{"compound": "rhombohedral CaYTe2", "space_group": "No. 166", "method": "ML-DFT-r2SCAN", "bulk resistivity at room temperature [micro-ohm cm]": 37}
{"compound": "tetragonal Sr2RhPd3As4", "space_group": "No. 115", "method": "ML-DFT-r2SCAN", "shear modulus G [GPa]": 29}
{"compound": "rhombohedral Cs4BaSr3Nb3PO12", "space_group": "No. 146", "system": "temperature: 300", "method": "ML-DFT-r2SCAN", "directionally averaged lattice thermal conductivity κ_l at 300 K for a monoisotopic composition (Peierls–Boltzmann equation, r2SCAN) [W/(m·K)]": 0.7}
{"compound": "AuCl", "space_group": "I41/amd", "method": "ML-DFT-r2SCAN", "hole effective mass m_h* [mₑ]": 0.6}